Estimated by a model fitted to DFT

With ML-predicted r²SCAN+rVV10, we obtain for the Cu(110) [Fm-3m]/Ta5B6(010) [Cmmm] interface a work of separation of 4.4 J/m².